# A fitted model's guesses for real and hypothetical materials (not simulated directly)

Within an ML model of a dielectric-dependent hybrid + SOC, the junction between PbZr0.5Ge0.5O3 and LaAlO3, strained to NdScO3 (001) (remark: this method failed a lab check) is found to have a conduction band offset of LaAlO3 with respect to PbZr0.5Ge0.5O3 of 1.3 eV.
Within an ML model of a dielectric-dependent hybrid + SOC, the junction between BaTiO3 and Sr0.5Ca0.5ZrO3, strained to NdScO3 (001) (remark: this method failed a lab check) is found to have a conduction band offset of Sr0.5Ca0.5ZrO3 with respect to BaTiO3 of 2.0 eV.
PbZr0.5Ge0.5O3/Sr0.5Pb0.5TiO3 on Y0.5Bi0.5ScO3(001) was studied in an ML model of a dielectric-dependent hybrid + SOC (remark: this method failed a lab check), where its conduction band offset of Sr0.5Pb0.5TiO3 with respect to PbZr0.5Ge0.5O3 equals -0.4 eV.
KTa0.5Sb0.5O3/K0.5Ag0.5SbO3 on BiScO3(001) was studied in an ML model of a dielectric-dependent hybrid + SOC (remark: this method failed a lab check), where its conduction band offset of K0.5Ag0.5SbO3 with respect to KTa0.5Sb0.5O3 equals -2.9 eV.
the junction between PbSn0.5Ti0.5O3 and KTaO3, strained to BaHf0.25Ti0.75O3 (001) was studied in an ML model of a dielectric-dependent hybrid + SOC (remark: this method failed a lab check), where its conduction band offset of KTaO3 with respect to PbSn0.5Ti0.5O3 equals -0.2 eV.
Within an ML model of a dielectric-dependent hybrid + SOC, the junction between BaSn0.5Ge0.5O3 and Sr0.5Pb0.5HfO3, strained to SrTiO3 (001) (remark: this method failed a lab check) is found to have a conduction band offset of Sr0.5Pb0.5HfO3 with respect to BaSn0.5Ge0.5O3 of 2.9 eV.
Ba0.5Sr0.5HfO3/BaZr0.75Hf0.25O3 on GdScO3(001) was studied in an ML model of a dielectric-dependent hybrid + SOC (remark: this method failed a lab check), where its conduction band offset of BaZr0.75Hf0.25O3 with respect to Ba0.5Sr0.5HfO3 equals -0.7 eV.
the junction between SrHf0.5Ti0.5O3 and BaSn0.5Ge0.5O3, strained to Sr0.5Pb0.5ZrO3 (001) was studied in an ML model of a dielectric-dependent hybrid + SOC (remark: this method failed a lab check), where its conduction band offset of BaSn0.5Ge0.5O3 with respect to SrHf0.5Ti0.5O3 equals -2.7 eV.
the junction between CaZrO3 and Sr0.5Pb0.5ZrO3, strained to Ba0.5Pb0.5Hf0.25Sn0.75O3 (001) was studied in an ML model of a dielectric-dependent hybrid + SOC (remark: this method failed a lab check), where its conduction band offset of Sr0.5Pb0.5ZrO3 with respect to CaZrO3 equals -0.5 eV.
Within an ML model of a dielectric-dependent hybrid + SOC, the junction between Ba0.5Pb0.5Zr0.5Ge0.5O3 and Ba0.5Sr0.5TiO3, strained to LaLuO3 (001) (remark: this method failed a lab check) is found to have a conduction band offset of Ba0.5Sr0.5TiO3 with respect to Ba0.5Pb0.5Zr0.5Ge0.5O3 of -1.4 eV.
the junction between Sr0.5Pb0.5TiO3 and CaHf0.25Sn0.75O3, strained to Ba0.5Pb0.5TiO3 (001) was studied in an ML model of a dielectric-dependent hybrid + SOC (remark: this method failed a lab check), where its conduction band offset of CaHf0.25Sn0.75O3 with respect to Sr0.5Pb0.5TiO3 equals 1.4 eV.
the junction between PbHf0.5Sn0.5O3 and AgNbO3, strained to NdScO3 (001) was studied in an ML model of a dielectric-dependent hybrid + SOC (remark: this method failed a lab check), where its conduction band offset of AgNbO3 with respect to PbHf0.5Sn0.5O3 equals -1.0 eV.
the junction between NaTa0.25Sb0.75O3 and LaAl0.25In0.75O3, strained to AgTaO3 (001) was studied in an ML model of a dielectric-dependent hybrid + SOC (remark: this method failed a lab check), where its conduction band offset of LaAl0.25In0.75O3 with respect to NaTa0.25Sb0.75O3 equals 2.2 eV.
the junction between β-(Al0.375Ga0.625)2O3 and β-(Al0.75Ga0.25)2O3, strained to β-Al0.25In0.25Ga1.5O3 (010) was studied in an ML model of a dielectric-dependent hybrid + SOC (remark: this method failed a lab check), where its conduction band offset of β-Al1.5Ga0.5O3 with respect to β-Al0.75Ga1.25O3 equals 0.7 eV.
the junction between La0.5Bi0.5Sc0.5In0.5O3 and KTaO3, strained to YScO3 (001) was studied in an ML model of a dielectric-dependent hybrid + SOC (remark: this method failed a lab check), where its conduction band offset of KTaO3 with respect to La0.5Bi0.5Sc0.5In0.5O3 equals -1.2 eV.
the junction between SrHfO3 and PbHf0.25Ti0.75O3, strained to BaSnO3 (001) was studied in an ML model of a dielectric-dependent hybrid + SOC (remark: this method failed a lab check), where its conduction band offset of PbHf0.25Ti0.75O3 with respect to SrHfO3 equals -2.5 eV.
Within an ML model of a dielectric-dependent hybrid + SOC, PbSn0.75Zr0.25O3/BaTiO3 on NdScO3(001) (remark: this method failed a lab check) is found to have a conduction band offset of BaTiO3 with respect to PbSn0.75Zr0.25O3 of -0.6 eV.
the junction between β-Al0.75In0.25GaO3 and β-Al0.5In0.25Ga1.25O3, strained to β-In0.5Ga1.5O3 (001) was studied in an ML model of a dielectric-dependent hybrid + SOC (remark: this method failed a lab check), where its conduction band offset of β-Al0.5In0.25Ga1.25O3 with respect to β-Al0.75In0.25GaO3 equals -0.2 eV.
Within an ML model of a dielectric-dependent hybrid + SOC, the junction between NaSbO3 and KTaO3, strained to CaZrO3 (001) (remark: this method failed a lab check) is found to have a conduction band offset of KTaO3 with respect to NaSbO3 of 1.3 eV.
Within an ML model of a dielectric-dependent hybrid + SOC, the junction between AgSbO3 and CaZrO3, strained to KTaO3 (001) (remark: this method failed a lab check) is found to have a conduction band offset of CaZrO3 with respect to AgSbO3 of 3.9 eV.
Within an ML model of a dielectric-dependent hybrid + SOC, K0.5Ag0.5TaO3/AgNbO3 on Ba0.5Sr0.5TiO3(001) (remark: this method failed a lab check) is found to have a conduction band offset of AgNbO3 with respect to K0.5Ag0.5TaO3 of -0.7 eV.
Within an ML model of a dielectric-dependent hybrid + SOC, β-Al0.5In0.25Ga1.25O3/β-AlIn0.5Ga0.5O3 on β-Al0.75In0.25GaO3(001) (remark: this method failed a lab check) is found to have a conduction band offset of β-AlIn0.5Ga0.5O3 with respect to β-Al0.5In0.25Ga1.25O3 of -0.1 eV.
the junction between β-Al0.75In0.5Ga0.75O3 and β-(In0.125Ga0.875)2O3, strained to β-Al0.5In0.5GaO3 (001) was studied in an ML model of a dielectric-dependent hybrid + SOC (remark: this method failed a lab check), where its conduction band offset of β-In0.25Ga1.75O3 with respect to β-Al0.75In0.5Ga0.75O3 equals -0.3 eV.
Within an ML model of a dielectric-dependent hybrid + SOC, the junction between PbTiO3 and LaGa0.25Sc0.75O3, strained to KNbO3 (001) (remark: this method failed a lab check) is found to have a conduction band offset of LaGa0.25Sc0.75O3 with respect to PbTiO3 of 3.0 eV.
the junction between LaLuO3 and La0.5Y0.5ScO3, strained to PbHf0.75Sn0.25O3 (001) was studied in an ML model of a dielectric-dependent hybrid + SOC (remark: this method failed a lab check), where its conduction band offset of La0.5Y0.5ScO3 with respect to LaLuO3 equals -0.9 eV.
Within an ML model of a dielectric-dependent hybrid + SOC, the junction between β-Al0.5In0.5GaO3 and β-AlGaO3, strained to β-AlGaO3 (001) (remark: this method failed a lab check) is found to have a conduction band offset of β-AlGaO3 with respect to β-Al0.5In0.5GaO3 of 1.1 eV.
the junction between BaSn0.5Ti0.5O3 and SrHf0.75Ti0.25O3, strained to KNbO3 (001) was studied in an ML model of a dielectric-dependent hybrid + SOC (remark: this method failed a lab check), where its conduction band offset of SrHf0.75Ti0.25O3 with respect to BaSn0.5Ti0.5O3 equals -0.1 eV.
the junction between SrZr0.5Sn0.5O3 and KNbO3, strained to PbHf0.5Ge0.5O3 (001) was studied in an ML model of a dielectric-dependent hybrid + SOC (remark: this method failed a lab check), where its conduction band offset of KNbO3 with respect to SrZr0.5Sn0.5O3 equals -3.3 eV.
the junction between BaHf0.75Ti0.25O3 and LaScO3, strained to LaSc0.25In0.75O3 (001) was studied in an ML model of a dielectric-dependent hybrid + SOC (remark: this method failed a lab check), where its conduction band offset of LaScO3 with respect to BaHf0.75Ti0.25O3 equals 1.8 eV.
the junction between NaSbO3 and SrZrO3, strained to Sr0.5Pb0.5SnO3 (001) was studied in an ML model of a dielectric-dependent hybrid + SOC (remark: this method failed a lab check), where its conduction band offset of SrZrO3 with respect to NaSbO3 equals 3.3 eV.
Within an ML model of a dielectric-dependent hybrid + SOC, the junction between Ba0.5Pb0.5SnO3 and K0.5Na0.5SbO3, strained to KSbO3 (001) (remark: this method failed a lab check) is found to have a conduction band offset of K0.5Na0.5SbO3 with respect to Ba0.5Pb0.5SnO3 of -1.8 eV.
Within an ML model of a dielectric-dependent hybrid + SOC, the junction between β-Al0.25In0.5Ga1.25O3 and β-(Al0.125Ga0.875)2O3, strained to β-Al0.5Ga1.5O3 (001) (remark: this method failed a lab check) is found to have a conduction band offset of β-Al0.25Ga1.75O3 with respect to β-Al0.25In0.5Ga1.25O3 of 0.5 eV.